IrEr2P [P21/m] by ML-r2SCAN meta-GGA -> ε_2 at 633 nm 17.0
CuLa4 [C2/m] by ML-r2SCAN meta-GGA -> ε_2 at 633 nm 23.1
AlRh6Ni [P4/mmm] by ML-r2SCAN meta-GGA -> ε_2 at 633 nm 31.8
Sc6Zr2P3N [P42/mnm] by ML-r2SCAN meta-GGA -> ε_2 at 633 nm 12.2
Y2Co2In3 [C2/m] by ML-r2SCAN meta-GGA -> ε_2 at 633 nm 20.2
W4Pd5Si4 [I4/m] by ML-r2SCAN meta-GGA -> ε_2 at 633 nm 22.5
Pt2LaB2N [I4/mmm] by ML-r2SCAN meta-GGA -> ε_2 at 633 nm 6.6
Au4Mg2Al3 [C2/m] by ML-r2SCAN meta-GGA -> ε_2 at 633 nm 18.1
SnGa4In3Sm4 [P63mc] by ML-r2SCAN meta-GGA -> ε_2 at 633 nm 27.1
Ir10HfCa [Pmmm] by ML-r2SCAN meta-GGA -> ε_2 at 633 nm 30.5
Pd5Pt6Al [Cmmm] by ML-r2SCAN meta-GGA -> ε_2 at 633 nm 20.9
HfZrNbNiP4Pb4 [Cmmm] by ML-r2SCAN meta-GGA -> ε_2 at 633 nm 22.0
CaMgFe4 [P3] by ML-r2SCAN meta-GGA -> ε_2 at 633 nm 16.7
In5Ir2Y [Immm] by ML-r2SCAN meta-GGA -> ε_2 at 633 nm 20.3
In4CoMg [I4/mcm] by ML-r2SCAN meta-GGA -> ε_2 at 633 nm 33.2
SnIn2Ca3 [Fm-3m] by ML-r2SCAN meta-GGA -> ε_2 at 633 nm 10.3
Bi2PdY [P4/nmm] by ML-r2SCAN+rVV10 -> ε_2 at 633 nm 12.3
Sr4OZn3 [Pmm2] by ML-r2SCAN meta-GGA -> ε_2 at 633 nm 6.6
LaY2InC [P4/mmm] by ML-r2SCAN meta-GGA -> ε_2 at 633 nm 17.5
InTiZrC [I4/mmm] by ML-r2SCAN meta-GGA -> ε_2 at 633 nm 19.4
ZnPd2Ir [P4/mmm] by ML-r2SCAN meta-GGA -> ε_2 at 633 nm 23.6
In7Ni2La [I4/mmm] by ML-r2SCAN meta-GGA -> ε_2 at 633 nm 26.0
Mg3Ni7Si4 [C2/m] by ML-r2SCAN meta-GGA -> ε_2 at 633 nm 18.0
Y9Cr2Ga2Si24Au9 [R3m] by ML-r2SCAN meta-GGA -> ε_2 at 633 nm 22.0
In2Ir3Zr2 [R-3m] by ML-r2SCAN meta-GGA -> ε_2 at 633 nm 17.6
Ca3Ni4Ge4 [Immm] by ML-r2SCAN meta-GGA -> ε_2 at 633 nm 12.6
PdNi6Y12 [R-3m] by ML-r2SCAN meta-GGA -> ε_2 at 633 nm 18.4
Mg2Cu6Ir [C2/m] by ML-r2SCAN meta-GGA -> ε_2 at 633 nm 16.9
Al3MgBa4 [Pmm2] by ML-r2SCAN meta-GGA -> ε_2 at 633 nm 12.7
Y4GaCBi [Cmcm] by ML-r2SCAN meta-GGA -> ε_2 at 633 nm 14.1
HfRh2Pd2 [I4/mmm] by ML-r2SCAN meta-GGA -> ε_2 at 633 nm 22.9
MgPa4Te5 [I4/m] by ML-r2SCAN+rVV10 -> ε_2 at 633 nm 7.8